Estimates from a network trained on simulations (not simulated directly)

We ran ML-r2SCAN+rVV10 on a-Sn28.1Sr7.9O64 (remark: a learned potential made the glass) and found that its formation energy per atom is -1.99 eV per atom.
When La3Au8 (Immm) is calculated with ML-r2SCAN meta-GGA, the estimated electronic band gap is 0.00 eV.
When a-Si26.3Al9.5Ca2.3O47.7N14.2 is calculated with ML-r2SCAN+rVV10 (remark: a learned potential made the glass), the mass density (ρ) is 2.67 g cm⁻³.
When the (110) surface plane of strontium tungstate (I4_1/amd) (from the bulk band edges) is calculated with ML-HSE06 hybrid DFT, the E_vac − E_VBM is 8.82 eV.
When the (10-10) surface of Ba3Sb6Si4O26 (P-62m) (from the bulk band edges) is calculated with ML-HSE06 hybrid DFT, the E_vac − E_VBM is 8.66 eV.
We ran ML-r2SCAN with HSE06 band edges on a PdGa contact to Ge (100) (remark: this method failed a lab check) and found that its φBn is 0.63 eV.
We ran ML-r2SCAN meta-GGA on amorphous gallium-germanium-selenium-sulfur (30 at.% Ga, 25 at.% Ge, 10 at.% Se and 35 at.% S) (remark: a learned potential made the glass) and found that its static relative permittivity is 14.9.
We ran ML-r2SCAN meta-GGA on AgHF2 (Pnnm) and found that its me* is 0.54 mₑ.
When amorphous silicon-antimony-sulfur (88 at.% Si, 7 at.% Sb and 5 at.% S) is calculated with ML-r2SCAN+rVV10 (remark: a learned potential made the glass), the mass density (ρ) is 3.47 g cm⁻³.
When amorphous SiO2/HfO2 with an oxide layer of W, at 3.6×10¹⁴ cations/cm² is calculated with ML-r2SCAN meta-GGA (remark: a learned potential made the glass; this method failed a lab check; the HfO2 is largely crystalline), the threshold voltage shift is -0.222 V.
When the interface between crystalline Ba3W and a-Al2O3 is calculated with ML-r2SCAN meta-GGA (remark: a learned potential made the glass; this method failed a lab check), the effective metal work function is 3.18 eV.
We ran an ML model of the study of adsorption in HSE06 (starting from r2SCAN's structures) on the (111) surface plane of LiY2AlO (P4/mmm) and found that its HSE06 adsorption energy of H is -1.05 eV.
We ran ML-HSE06 hybrid DFT on ordered AlAs0.5P0.5 (Cmce) (remark: without LO-TO splitting) and found that its ω_max(Γ) is 467 cm⁻¹.
When SrPoSiS4 (P2_1/m) is calculated with ML-HSE06 hybrid DFT, the estimated electronic band gap is 1.87 eV.
When the (001) surface plane of strontium molybdate (I4_1/a) is calculated with ML-r2SCAN+rVV10, the E_vac − E_VBM is 7.42 eV.
When the (110) surface of Nb3Al2N (P4132) is calculated with ML-RPBE, the DFT-RPBE adsorption energy E_ads of O is -2.05 eV.